Q: What does ML-r²SCAN+U+rVV10 give for the (10$\bar{1}$2) surface of Cr$_{2}$Tl$_{3}$Br$_{9}$ in P6$_{3}$/mmc?
A: The tensile surface stress averaged over directions is 0.18 N/m.

Task: estimate the ML-r2SCAN result for the (100) surface of Pt$_{2}$NiHf in I4/mmm.
Answer: tensile surface stress averaged over directions 2.25 N/m